| compound | space group | theory | result |
|---|---|---|---|
| ScInTe₃ | R3m, #160 | ML-DFT (r2SCAN) | orientation-averaged linear expansion coefficient α(300 K) 10.6 ppm/K |
| Tb₄N₂Se₃ | C2/m, #12 | ML-r²SCAN, quasi-harmonic to first order | r²SCAN orientation-averaged coefficient of linear thermal expansion at room temperature 8.4 ppm/K |
| RbPbAs | P1̄, #2 | ML-r²SCAN, quasi-harmonic to first order | r²SCAN orientation-averaged coefficient of linear thermal expansion at room temperature 22.3 ppm/K |
| Zr₂Ta₃TiSb₃ | P4/nmm, #129 | ML-DFT (r2SCAN) | orientation-averaged linear expansion coefficient α(300 K) 7.9 ppm/K |
| NiSnF₆ | R3̄, #148 | ML-r²SCAN, quasi-harmonic to first order | r²SCAN orientation-averaged coefficient of linear thermal expansion at room temperature 22.7 ppm/K |
| Sr₃Mn₁₆OF₁₂ | R3, #146 | ML-DFT (r2SCAN) | orientation-averaged linear expansion coefficient α(300 K) 17.8 ppm/K |
| Ni₅Pd₁₅Rh | C222, #21 | ML-r²SCAN, quasi-harmonic to first order | r²SCAN orientation-averaged coefficient of linear thermal expansion at room temperature 12.3 ppm/K |
| MgNiZnGeTe₄ | I4̄, #82 | ML-r²SCAN+rVV10, quasi-harmonic to first order | r²SCAN orientation-averaged coefficient of linear thermal expansion at room temperature 7.7 ppm/K |
| lanthanum disilicide | P6/mmm, #191 | ML-DFT (r2SCAN) | orientation-averaged linear expansion coefficient α(300 K) 17.0 ppm/K |
| LiMg₂SbP | Immm, #71 | ML-DFT (r2SCAN) | orientation-averaged linear expansion coefficient α(300 K) 16.0 ppm/K |
| PtCd | Fd3̄m, #227 | ML-r²SCAN, quasi-harmonic to first order | r²SCAN orientation-averaged coefficient of linear thermal expansion at room temperature 12.2 ppm/K |
| La3Al2Sn4 | C2/m | ML-r²SCAN, quasi-harmonic to first order | r²SCAN orientation-averaged coefficient of linear thermal expansion at room temperature 13.2 ppm/K |
| ZrHfC₂ | R3̄m, #166 | ML-r²SCAN, quasi-harmonic to first order | r²SCAN orientation-averaged coefficient of linear thermal expansion at room temperature 5.7 ppm/K |
| InGa₂N₃ | Cc, #9 | ML-r²SCAN, quasi-harmonic to first order | r²SCAN orientation-averaged coefficient of linear thermal expansion at room temperature 3.9 ppm/K |
| Co7Ge2 | C2/m | ML-DFT (r2SCAN) | orientation-averaged linear expansion coefficient α(300 K) 13.3 ppm/K |
| Mn₂VCrGe₃Pt₃Se₉ | P1̄, #2 | ML-r²SCAN+rVV10, quasi-harmonic to first order | r²SCAN orientation-averaged coefficient of linear thermal expansion at room temperature 10.0 ppm/K |